Surrogate-model predictions

- Hf0.5Zr0.5O2 in hafnia's polar orthorhombic form, with Hf and Zr in alternate (001) planes, Mg on Zr's site next to interstitial Co: ML-estimated HSE06 binding energy of the pair in charge state -3 0.16 eV
- InGaZnO4 (P2/m), Ag on the Zn site next to Zn substituting for Ga, an ordered alloy: ML-HSE06 (remark: shallow levels aren't counted) transition level for -1/-2 relative to the VBM 1.42 eV
- Al2O3 (R-3c), P_O bound to a nearest-neighbour O vacancy in charge state -1, corundum: ML-r2SCAN migration barrier 4.88 eV
- wurtzite GaN, gallium atom occupying a nitrogen site next to a Ta_Ga substitution: ML-predicted HSE06 energy lowering upon pairing, Ga_N(0) + Ta_Ga(+2) → Ga_N–Ta_Ga(+2) 0.86 eV
- bixbyite Sc2O3, Lu_Sc-Sb_Sc pair: surrogate HSE06 pair binding energy (Lu_Sc(0) + Sb_Sc(-2) → Lu_Sc–Sb_Sc(-2)) 0.13 eV
- BeO (P63mc), Sc_Be + V_Be complex [-1], wurtzite: estimated HSE06 diffusion barrier 2.26 eV
- wurtzite AlN, Sn on Al's site next to interstitial H: ML-HSE06 neutral complex dissociation energy 3.39 eV
- BAs (F-43m), ruthenium migration by the interstitial mechanism, zinc-blende, charge +2: ML-predicted r2SCAN diffusion barrier 2.49 eV
- zinc-blende CdTe, Zr interstitial in the +4 charge state: ML-predicted r2SCAN long-range migration barrier 1.49 eV
- α-quartz SiO2, I_O substitution next to a Si vacancy: surrogate HSE06 binding energy (positive if they attract) (between neutral defects) 9.34 eV
- diamond, F on C's site next to interstitial C: ML-estimated HSE06 binding energy (Fermi level at the valence band's top) 4.01 eV
- zinc-blende GaP, interstitial Li next to interstitial N: ML-estimated HSE06 binding energy evaluated at the conduction band's bottom 1.01 eV